Estimates, from a fitted model

Columns: ML-estimated enthalpy of formation [eV/atom]; ML-estimated θ_D [kelvin]; ML-estimated bulk modulus B [GPa]; ML-estimated linear expansion coefficient [10⁻⁶/K]; ML-estimated volume per atom [Å³]
Cu8GeTe6 = -0.14 210 57 15 21.8
Co2VGe = -0.32 380 207 11 11.97
Sc2Ge = -0.9 420 86 12 20.4
BaAl4Pt = -0.64 320 71 13 21.1
Sc2Ti2O7 = -3.6 660 195 9 11.09
Dy2Mg2O5 = -3.5 490 148 10 11.93
Eu3Ta8Mo2O29 = -3.0 390 162 4.8 12.93
Y3Si2VO11 = -3.4 550 146 4.9 12.22
Bi7ClO10 = -1.2 210 44.6 16 17.65
HoGe3Bi2BrO10 = -2.0 310 81 9 15.09
RuAs2.628B0.292 = -0.32 390 153 8 16.59
Y2Mn5B6C2 = -0.52 630 165 10 10.35
EuFO = -3.8 360 132 12 13.79
Al3FeO3 (C2/m) = -2.3 640 157 10 10.94
TbIO = -3.0 200 40.7 17 24.0
Hg2Sb6 = 0.01 140 42.2 16 28.8